At the ML-r2SCAN meta-GGA level, Ba2CdBiSb (space group Cmc21, orthorhombic) shows a r2SCAN electronic dielectric constant of 11.
At the ML-HSE06 hybrid DFT level, C14H14O3S (space group P-1) shows an optical dielectric constant of 2.8.
At the ML-HSE06 hybrid DFT level, Rb2GeSi3O9 (space group R-3, rhombohedral) shows an optical dielectric constant of 2.6.
At the ML-r²SCANh level, AlBi2O6 (space group P21/c, monoclinic) shows an optical dielectric constant of 5.7.
At the ML-r2SCAN meta-GGA level, Li2SnHfF8 (space group I-4, tetragonal) shows an optical dielectric constant of 2.7.
At the ML-r2SCAN meta-GGA level, MgAgAs (space group I-4c2, tetragonal) shows an optical dielectric constant of 17.
At the ML-r2SCAN meta-GGA level, AgHg2PmSe4 (space group I-42m, tetragonal) shows a r2SCAN electronic dielectric constant of 10.
At the ML-HSE06 hybrid DFT level, ZnTaNbO6 (space group P42nm, tetragonal) shows an optical dielectric constant of 4.9.